compound  method  remark  electron barrier [eV]
TiGa3–GaAs(100) interface  ML-r2SCAN with HSE06 band edges  this method failed a lab check  0.57
Hf5Si3–Si(100) interface, with Sc segregated at the interface  ML-r2SCAN with HSE06 band edges  this method failed a lab check  0.26
Hf5Ge3–BeTe(110) interface  ML-r2SCAN with HSE06 band edges  this method failed a lab check  1.46
TaNi2–4H-SiC(000-1) interface  ML-r2SCAN with HSE06 band edges  this method failed a lab check  1.35
NiSb2–6H-SiC(0001) interface  ML-r2SCAN with HSE06 band edges  this method failed a lab check  1.11
Lu3Si5 on AlP(001)  ML-r2SCAN with HSE06 band edges  this method failed a lab check  0.29
Hf5Ge3–SiGe(110) interface  ML-r2SCAN with HSE06 band edges  this method failed a lab check  0.58
TiN–Ga2AsSb(001) interface  ML-r2SCAN with HSE06 band edges  this method failed a lab check  0.20
V5Si3–GaN(000-1) interface  ML-r2SCAN with HSE06 band edges  this method failed a lab check  0.61
ScRh–GaN(10-10) interface  ML-r2SCAN with HSE06 band edges  this method failed a lab check  0.63
ScNi2–AlGaN2(000-1) interface  ML-r2SCAN with HSE06 band edges  this method failed a lab check  1.23
ZrH–Si(110) interface  ML-r2SCAN with HSE06 band edges  this method failed a lab check  0.33